Machine-learning estimates, not calculations

Crystal; Functional; Remark; Work of separation (WoS) [J m-2]
PbS(111) deposited on InP(111)A; surrogate r2SCAN+rVV10; -; 0.69
Nb3B4(001) deposited on BaSe3(001); surrogate r2SCAN+rVV10; this method failed a lab check: work of separation; 2.88
Cu2CdSnTe4(001) deposited on Ba2PbO4(001); surrogate r2SCAN+rVV10; -; 0.71
HfGeO4(001) deposited on KCl(100); surrogate r2SCAN+rVV10; -; 0.32